ML estimates for possibly hypothetical materials.

Compound; Space group; System; Theory; Remark; Result
Dy2HfSi2; C2/m; -; ML-r²SCAN; -; bulk modulus 94 GPa
LiAg2BiCl6; P4/mmm; -; ML-r²SCAN+rVV10; -; hole mass 0.83 m_e
amorphous Al85Mg15 oxide; -; -; ML-r²SCAN+rVV10; a learned potential made the glass; Young's modulus 151 GPa
cubic Ca6Pb2NH; No. 225; N diffusion via vacancies, ion charge: -3, path: the easiest; ML-r²SCAN on a learned potential's paths; -; migration barrier 2.70 eV
Nd3MnInS7; P63; at 300 K; ML-r²SCAN; -; isotopically pure lattice thermal conductivity 1.38 W/(m K)
orthorhombic CoNbTe5; No. 63; -; ML-r²SCAN+rVV10; -; estimated band gap 0.00 eV
Ba3Os/Al2O3 stack; -; -; ML-r²SCAN; a learned potential made the glass; unrelaxed work of separation 2.16 J/m²
tetragonal SiCu4Zn5; No. 123; -; ML-r²SCAN; -; bulk modulus 127 GPa
amorphous Co66B30Mo4; -; -; ML-r²SCAN; "a learned potential made the glass; the modulus is about 15% above a fully relaxed glass's"; Young's modulus 207 GPa
orthorhombic AgMg2GaO4; No. 31; -; ML-r²SCAN+rVV10; -; shear modulus 35.0 GPa
Tl4MoW3O14; P-1; -; ML-r²SCAN+U and HSE06; -; static dielectric constant 20.7
monoclinic Ba4NF5; No. 10; -; ML-r²SCAN+rVV10; -; estimated band gap 1.61 eV
α-Ga2O3 (11-20) covered by MoIr3; -; -; ML-r²SCAN with HSE06 band edges; this method failed a lab check; electron barrier 1.09 eV
tetragonal KIn3Se4; No. 97; -; ML-r²SCAN+rVV10; -; mean electron effective mass 0.40 m_e
triclinic Mn3VCr2GaO10; No. 1; -; ML-r²SCAN+U; -; hole mass 6.8 m_e
tetragonal AgMg2AlTe4; No. 121; -; ML-HSE06 with spin-orbit coupling where it matters, averaged at 300 K, over all directions; -; mean hole mass in HSE06 0.90 mₑ
Co(0001) on SrMoO3(110) (cubic perovskite structure); -; -; ML-r²SCAN+rVV10; this method failed a lab check; work of separation 2.08 J/m²
melt-quenched amorphous Si/Al-doped Ta2O5 (17 cation % Si and 6 cation % Al); -; -; ML-r²SCAN+rVV10; a learned potential made the glass; formation energy -3.02 eV/atom
amorphous Sb46Sn42Ga12 oxide; -; -; ML-r²SCAN+rVV10; a learned potential made the glass; density 6.12 g/cm³
InxAl1−xAs (x = 0.5625)/ZnxCd1−xSe (x = 0.3125) heterojunction on a (110) InP substrate; -; -; ML-HSE06 + spin-orbit coupling; this method failed a lab check; hole barrier from the first layer into the second 0.64 eV
monoclinic K2RbTl3Te6; No. 12; -; ML-HSE06; -; electronic permittivity 9.7
Y6Ga4O25; I-4; -; ML-r²SCAN+rVV10; -; formation energy -2.17 eV/atom
amorphous tungsten-zirconium-boron (61 at.% W, 22 at.% Zr and 17 at.% B); -; -; ML-r²SCAN; a learned potential made the glass; formation energy 0.14 eV/atom
cubic Ag2BIO6; No. 225; -; ML-r²SCAN+rVV10; -; bulk modulus 150 GPa
melt-quenched amorphous germanium-silicon-antimony-selenium-sulfur (23 at.% Ge, 3 at.% Si, 3 at.% Sb, 16 at.% Se and 55 at.% S); -; -; an ML model of a learned potential; -; density 2.74 g/cm³
tetragonal MgSb; No. 129; -; ML-r²SCAN+rVV10; -; formation energy -0.27 eV/atom
Pm-3m MgPd(100) on P-3m1 Ba3MgNb2O9(11-20); -; -; ML-r²SCAN+rVV10; this method failed a lab check; work of separation 1.25 J/m²
P21/c MoO2 (10-1) on P-6m2 GaSe (0001); -; -; ML-r²SCAN+rVV10; this method failed a lab check; work of separation 0.25 J/m²
Zr3NbN4; Pm-3m; N migration by the vacancy mechanism, path: the easiest; ML-r²SCAN on a learned potential's paths; -; migration barrier 2.56 eV
orthorhombic AgBa3TaS6; No. 35; -; ML-r²SCAN+rVV10; without LO-TO splitting; highest zone-center phonon frequency 406 cm-1
cubic V6CrSi; No. 200; -; ML-r²SCAN; -; plasma energy in r2SCAN 2.48 eV
BaTiO3/PbHfO3 heterojunction on a (001) SrHf0.5Ti0.5O3 substrate; -; -; an ML model of a dielectric-dependent hybrid + spin-orbit coupling; this method failed a lab check; electron barrier from the first layer into the second 0.67 eV